## bismuth(III) chloride in C2/m, no. 12
ML-r2SCAN+rVV10 results
valence-band hole effective mass: 2.86 m_0

## Si18H14N2O2S2 in P21/c
ML-r2SCAN+rVV10 results
valence-band hole effective mass: 1.81 m_0

## RbMg2MnCrBr9 in C2/c, no. 15
ML-r2SCAN+U+rVV10 results
valence-band hole effective mass: 5.7 m_0

## MgLaVO5 in P-1, no. 2
ML-r2SCAN results
valence-band hole effective mass: 3.9 m_0

## Tl8GaB7S24 in Cc, no. 9
ML-r2SCAN results
valence-band hole effective mass: 3.5 m_0

## Ag5Br4F in P-6, no. 174
ML-r2SCAN+rVV10 results
valence-band hole effective mass: 1.62 m_0

## Na4NH in I4_1/a, no. 88
ML-r2SCAN results
valence-band hole effective mass: 7.7 m_0

## Sr2Pd2SnO8 in C2/m, no. 12
ML-r2SCAN+U results
valence-band hole effective mass: 3.3 m_0

## CsNiIrCl6 in P312, no. 149
ML-r2SCAN+U+rVV10 results
valence-band hole effective mass: 8.0 m_0

## Si16H14Cl2N2O2 in Imm2, no. 44
ML-r2SCAN+rVV10 results
valence-band hole effective mass: 1.74 m_0

## Cs15As2P3O20 in Fmm2
ML-r2SCAN results
valence-band hole effective mass: 9.9 m_0

## RbNa6SbSe6 in R-3m
ML-r2SCAN results
valence-band hole effective mass: 1.98 m_0

## NaMg4O5 in C2/m, no. 12
ML-r2SCAN results
valence-band hole effective mass: 3.18 m_0

## CdMoO2(PO4) in P2_1/c, no. 14
ML-r2SCAN+U results
valence-band hole effective mass: 8.6 m_0

## Ba4Sm2Cu2O9 in P-4n2, no. 118
ML-r2SCAN results
valence-band hole effective mass: 1.37 m_0

## Li4ScSbO6 in P2_12_12, no. 18
ML-r2SCAN results
valence-band hole effective mass: 3.9 m_0